Neural-network predictions for materials that may not exist (not simulated directly):

V_Ca migration in tetragonal CaTe2 (calcium telluride) [I4/mcm, #140] (ion charge: 2, path: the easiest) was studied in ML-r2SCAN+rVV10 on a learned potential's paths, where its diffusion barrier equals 0.9 eV.
GeO2–Y2O3 glass (83 mol% GeO2, 17 mol% Y2O3) was studied in ML-r2SCAN (remark: a learned potential made the glass), where its predicted gap with tail states equals 3.7 eV.